# Values estimated by a neural network for real and hypothetical materials (not calculations)

Na14Mg2S9 in P-3, neutral S vacancy, S-rich by ML-r2SCAN+rVV10 → formation energy 4.74 eV
hexagonal Y3Zn3Ga7Ni8 in #188, neutral Ni vacancy defect, Ni-rich chemical potentials by ML-r2SCAN meta-GGA → formation energy 0.67 eV
Cd2SnSiP4 in I-4, neutral Cd vacancy, Cd-rich by ML-r2SCAN meta-GGA → formation energy 3.20 eV
tetragonal BaBe2N2 in #140, neutral N vacancy defect, N-rich chemical potentials by ML-r2SCAN meta-GGA → formation energy 4.27 eV
monoclinic LuAc3O6 in #11, neutral Ac vacancy defect, Ac-rich chemical potentials by ML-r2SCAN meta-GGA → formation energy 11.53 eV
MgGa2C2 in P-6, neutral Mg vacancy, Mg-rich by ML-r2SCAN meta-GGA → formation energy 2.21 eV
orthorhombic TiZrZnN in #63, neutral Zn vacancy defect, Zn-rich chemical potentials by ML-r2SCAN meta-GGA → formation energy 2.08 eV
rhombohedral SbSeCN in #160, neutral N vacancy defect, N-rich chemical potentials by ML-r2SCAN meta-GGA → formation energy 2.79 eV
cubic Ga4P3N in #215, neutral Ga vacancy defect, Ga-rich chemical potentials by ML-r2SCAN meta-GGA → formation energy 3.40 eV
trigonal Ba4Ag2Se3S3 in #150, neutral S vacancy defect, S-rich chemical potentials by ML-r2SCAN+rVV10 → formation energy 2.03 eV
Ag8Hf8O27 in Pm, neutral O vacancy, O-rich by ML-r2SCAN meta-GGA → formation energy 0.43 eV
monoclinic Li3Mg2TaO6 in #6, neutral Li vacancy defect, Li-rich chemical potentials by ML-r2SCAN+U → formation energy 5.10 eV
tetragonal Ca3YZn4 in #123, neutral Zn vacancy defect, Zn-rich chemical potentials by ML-r2SCAN meta-GGA → formation energy 0.83 eV
orthorhombic ScPtSi2 in #62, neutral Sc vacancy defect, Sc-rich chemical potentials by ML-r2SCAN meta-GGA → formation energy 3.47 eV
cubic Li3TaTe4 in #215, neutral Li vacancy defect, Li-rich chemical potentials by ML-r2SCAN meta-GGA → formation energy 2.49 eV
orthorhombic Ti6CO3N2 in #59, neutral O vacancy defect, O-rich chemical potentials by ML-r2SCAN meta-GGA → formation energy 5.00 eV
NiVO3 in R-3, neutral Ni vacancy, Ni-rich by ML-r2SCAN meta-GGA → formation energy 1.86 eV
Sr2AgZn7 in Amm2, neutral Zn vacancy, Zn-rich by ML-r2SCAN+rVV10 → formation energy 0.63 eV
tetragonal YRhAs in #109, neutral Y vacancy defect, Y-rich chemical potentials by ML-r2SCAN meta-GGA → formation energy 4.72 eV
orthorhombic Mn4AlSi3 in #63, neutral Si vacancy defect, Si-rich chemical potentials by ML-r2SCAN meta-GGA → formation energy 1.92 eV
monoclinic Ca2NdTaO6 in #4, neutral O vacancy defect, O-rich chemical potentials by ML-r2SCAN meta-GGA → formation energy 6.91 eV
tetragonal PrRh2Ga4 in #136, neutral Ga vacancy defect, Ga-rich chemical potentials by ML-r2SCAN meta-GGA → formation energy 1.67 eV
LiNiPdSb in P4/nmm, neutral Pd vacancy, Pd-rich by ML-r2SCAN meta-GGA → formation energy 0.57 eV
tetragonal MnPt (platinum manganese) in #123, neutral Pt vacancy defect, Pt-rich chemical potentials by ML-r2SCAN meta-GGA → formation energy 2.61 eV
Ba4Pt3O9 in P1, neutral Pt vacancy, Pt-rich by ML-r2SCAN meta-GGA → formation energy 1.59 eV
tetragonal Pb2Te5 in #87, neutral Te vacancy defect, Te-rich chemical potentials by ML-r2SCAN+rVV10 → formation energy 0.78 eV
tetragonal IrAu3Zn4 in #123, neutral Zn vacancy defect, Zn-rich chemical potentials by ML-r2SCAN meta-GGA → formation energy 0.64 eV
orthorhombic RbCoO2 in #33, neutral O vacancy defect, O-rich chemical potentials by ML-r2SCAN meta-GGA → formation energy 2.98 eV
orthorhombic Ba5Al4Te4S7 in #44, neutral S vacancy defect, S-rich chemical potentials by ML-r2SCAN meta-GGA → formation energy 3.57 eV
cubic Fe2MnSb in #225, neutral Fe vacancy defect, Fe-rich chemical potentials by ML-r2SCAN meta-GGA → formation energy -0.50 eV
trigonal Li2PtCl6 in #150, neutral Pt vacancy defect, Pt-rich chemical potentials by ML-r2SCAN+rVV10 → formation energy 6.48 eV
Zr2InGa3Ni2O12 in R3, neutral O vacancy, O-rich by ML-r2SCAN+U → formation energy 5.07 eV